compound, space group, method, remark, result
La2Rh3In, R-3m, ML-r²SCAN, -, absorptance averaged over the solar spectrum in the opaque limit 42.7 %
RuTe2(110)/CdZnTe2(100) [zincblende (110)] stack, -, ML-r2SCAN+rVV10, -, shortest nearest-neighbor distance across the interface 2.68 Å
CdNb2O3(PO4)2, R-3c, ML-r²SCAN, -, frequency ω of the strongest infrared-active mode 870 cm^-1
La6Hf3TeAu3S3, F222, ML-r2SCAN+rVV10, -, lowest principal unscreened plasma frequency 1.44 eV
Y2AlZn3, P4/mmm, ML-r²SCAN, -, stiffness coefficient c12 55 GPa
BaSnS3, C2/m, ML-r2SCAN+rVV10, -, predicted minimum vertical gap between the valence and conduction bands 1.70 eV
Ba2NiZn3Ge4, P-4m2, ML-r²SCAN, -, cohesion energy 3.24 eV/atom
Rb2Ge2S3, I2_13, ML-r2SCAN+rVV10, -, magnetic moment per atom 0.000 μ_B/atom
C6H16Cl2GeP2, C2/c, ML-r2SCAN with spin–orbit coupling, -, spin-splitting energy ΔE (CB) 0.0 meV
Zr5Ge2Sb, I4/mcm, ML-r²SCAN, -, ρ × λ (best axis) 18.1 ×10⁻¹⁶ Ω m²
WAs5O15, P2_1/m, ML-r2SCAN+U+rVV10 shifted to the HSE06 gap, -, index of refraction at 589 nm 2.05
CuPd(110)/ZnF2(100), -, ML-r2SCAN+rVV10, this method failed a lab check, "min(W_sep, 2γ_metal) 0.64 J m⁻²"
RaLa2O4, Pnma, ML-r²SCAN, -, energy offset between the first and second valence bands 0.000 eV
MgGaLuO4, I-4, ML-r²SCAN, -, density 6.32 g/cc
Cu5Sb2Se, Pbam, ML-r²SCAN, -, lowest principal unscreened plasma frequency 3.31 eV
Sc4BBiO, Cmcm, ML-r²SCAN, -, DFT+SOC formation energy -1.29 eV/atom
NaClO2, P4_2/ncm, ML-r2SCAN+rVV10, -, bulk modulus B 29 GPa
SrCa2WN4, Pbca, ML-r²SCAN, -, predicted Eg^dir (with SOC) 3.05 eV
AlN(0001)A/RuAs2(010) heterojunction, -, ML-r2SCAN+rVV10 with HSE06 band edges, -, conduction band lineup (AlN measured from RuAs2) 2.38 eV
TaTeC, Im-3m, ML-r2SCAN+rVV10, -, DFT+SOC formation energy -0.24 eV/atom
Mg2Fe6TcNiN, P4/mmm, ML-r²SCAN, -, bulk resistivity × electron mean free path 20.4 ×10⁻¹⁶ Ω m²
KLaSiS4, P21/m, ML-r2SCAN+rVV10, -, cohesion energy calculated with SO coupling 4.85 eV/atom
Zn8Rh3Cu, C222, ML-r²SCAN, -, degree of spin polarisation at the Fermi energy 1 %
SrMnCu2Ga4, R-3m, ML-r²SCAN, -, cohesion energy 3.31 eV/atom